Surrogate-model predictions

Crystal  Method  Remark  Result
I4/mcm Zr2Ni(101) on I4/mmm In(101)  ML-predicted r²SCAN+rVV10  -  work per unit area to separate the interface into two free surfaces 2.7 J m-2
α-Al(100) with an orthorhombic Y3Ge5(011) overlayer  ML-predicted r²SCAN+rVV10  -  work per unit area to separate the interface into two free surfaces 1.8 J m-2
cubic YMg(110) with a cubic MgPd(111) overlayer  ML-predicted r²SCAN+rVV10  -  work per unit area to separate the interface into two free surfaces 2.85 J m-2
Y(0001)–CdF2(111) interface  ML-predicted r²SCAN+rVV10  this method failed a lab check: a work of adhesion's change between two substrates  reversible work per unit area to separate the interface into two free surfaces 3.2 J m-2
P63/mmc TaS2(0001) on Fm-3m PaN(111)  ML-predicted r²SCAN+rVV10  -  work per unit area to separate the interface into two free surfaces 3.17 J m-2
hexagonal Nb2GaC(0001) with a cubic LaCd(110) overlayer  ML-predicted r²SCAN+rVV10  -  work per unit area to separate the interface into two free surfaces 2.93 J m-2
P6/mmm SrPd5(0001) on F-43m ZnS(110)  ML-predicted r²SCAN+rVV10  this method failed a lab check: work of separation  work per unit area to separate the interface into two free surfaces 1.5 J m-2
C2/m Ni3Sn4(20-1) on Pnma GeSe(100)  ML-predicted r²SCAN+rVV10  this method failed a lab check: work of separation  work per unit area to separate the interface into two free surfaces 0.93 J m-2
cubic LaS(100) with a tetragonal Ti5Si4(001) overlayer  ML-predicted r²SCAN+rVV10  -  work per unit area to separate the interface into two free surfaces 1.68 J m-2
P-3m1 ZrSe2(0001) on P-3m1 CaMg2As2(10-11)  ML-predicted r²SCAN+rVV10  -  work per unit area to separate the interface into two free surfaces 0.46 J m-2
C2/c GdNbO4(010) on P21212 As2SO6(001)  ML-predicted r²SCAN+rVV10  -  work per unit area to separate the interface into two free surfaces 0.41 J m-2
NaCl-type NdTe(100) with a MAX-phase Zr2InN(0001) overlayer  ML-predicted r²SCAN+rVV10  -  work per unit area to separate the interface into two free surfaces 1.94 J m-2
P4/mbm V3B2(201) on I4/mmm Pt2Si(112)  ML-predicted r²SCAN+rVV10  -  work per unit area to separate the interface into two free surfaces 4.09 J m-2
Ce(111)–LiF(110) interface  ML-predicted r²SCAN+rVV10  this method failed a lab check: a work of adhesion's change between two substrates  reversible work per unit area to separate the interface into two free surfaces 0.77 J m-2
hexagonal Mg(0001) with an α-MoB(001) overlayer  ML-predicted r²SCAN+rVV10  -  work per unit area to separate the interface into two free surfaces 2.52 J m-2
I4/mmm VNi3(112) on P63/mmc WS2(0001)  ML-predicted r²SCAN+rVV10  this method failed a lab check: work of separation  work per unit area to separate the interface into two free surfaces 1.1 J m-2
monoclinic NbTe2(20-1) with a D88 Ti5Si3(10-10) overlayer  ML-predicted r²SCAN+rVV10  -  work per unit area to separate the interface into two free surfaces 2.09 J m-2
α-B6O(10-11) with a C49 ZrSi2(010) overlayer  ML-predicted r²SCAN+rVV10  this method failed a lab check: work of separation  work per unit area to separate the interface into two free surfaces 3.52 J m-2
orthorhombic Pd7Se4(010) with a η′-Cu6Sn5(001) overlayer  ML-predicted r²SCAN+rVV10  -  work per unit area to separate the interface into two free surfaces 2.39 J m-2
hexagonal TiB2(10-12) with a hexagonal Ti2AlC(0001) overlayer  ML-predicted r²SCAN+rVV10  -  work per unit area to separate the interface into two free surfaces 4.72 J m-2
tetragonal Mo5Si3(110) with a bcc Li(110) overlayer  ML-predicted r²SCAN+rVV10  -  work per unit area to separate the interface into two free surfaces 2.36 J m-2
A15 Nb3Au(100) with an anti-ThCr2Si2-type Gd2BiO2(101) overlayer  ML-predicted r²SCAN+rVV10  -  work per unit area to separate the interface into two free surfaces 2.53 J m-2
Be(0001)–β-gallia-structured Al2O3(100) interface  ML-predicted r²SCAN+rVV10  this method failed a lab check: a work of adhesion's change between two substrates  reversible work per unit area to separate the interface into two free surfaces 0.4 J m-2
P6/mmm NbAu2(10-11) on Im-3m W(110)  ML-predicted r²SCAN+rVV10  -  work per unit area to separate the interface into two free surfaces 4.77 J m-2